Estimated by a model fitted to DFT

We ran surrogate HSE06 on a single Sn atom replacing Si as a nearest neighbour of N at an interstitial site in β-Si3N4 (remark: shallow levels aren't counted) and found that its thermodynamic charge transition level (+2/+1) from the valence band is 0.39 eV.
We ran ML-estimated HSE06 on a Ni interstitial beside a N atom occupying an O site in θ-Al2O3 (remark: shallow levels aren't counted) and found that its ε(+1/0) above the valence band maximum is 3.11 eV.
We ran ML-predicted HSE06 on a complex of potassium at a silicon site and a carbon atom at an interstitial site in c-Si (remark: shallow levels aren't counted) and found that its 0/-1 level, VBM-referenced is 0.69 eV.
We ran ML-predicted HSE06 on a Ni atom at an interstitial site beside Cl in place of one N atom in wurtzite AlN (remark: shallow levels aren't counted) and found that its energy of the +2/+1 transition above the valence band top is 4.05 eV.
We ran ML-HSE06 on a vanadium interstitial defect complexed with a silicon substitutional on hafnium in monoclinic HfO<sub>2</sub> in P2<sub>1</sub>/c, monoclinic (remark: shallow levels aren't counted) and found that its (2−/3−) defect level above the top of the valence band is 5.47 eV.
We ran ML-HSE06 on C on O's site next to Se on O's site in α-quartz SiO2 (remark: shallow levels aren't counted) and found that its location of ε(-1/-2) above the valence band edge is 5.41 eV.
When a Hf atom occupying a Ga site paired with Sr on the Ga site in wurtzite GaN is calculated with ML-estimated HSE06 (remark: shallow levels aren't counted), the transition level for +1/0 relative to the VBM is 0.32 eV.
When H substituting for C paired with P on the Si site in 3C-SiC is calculated with surrogate HSE06 (remark: shallow levels aren't counted), the position of the +1/0 level above the VBM is 0.58 eV.